ML estimates (not simulated directly).

ML-r²SCAN shifted to the HSE06 gap with spin–orbit coupling run on triclinic Ga3Bi3Te13W6S8 (space group P-1) finished: birefringence at 589 nm = 0.8
ML-r²SCAN+rVV10 shifted to the HSE06 gap run on monoclinic C15H11I2MnN3 (space group C2/c) finished: birefringence at 589 nm = 0.4
ML-r²SCAN+rVV10 shifted to the HSE06 gap run on AgGaSiTe4 (space group I-4) finished: birefringence at 589 nm = 0.05
ML-r²SCAN shifted to the HSE06 gap run on Cs2CuClF3 (space group P2) finished: birefringence at 589 nm = 0.06